Estimates from a network trained on simulations for materials that may not exist (not first-principles results):

When non-crystalline (TiO2)0.92(GeO2)0.08 is calculated with ML-r2SCAN+rVV10 (remark: a learned potential made the glass), the dens. is 3.94 g/cc.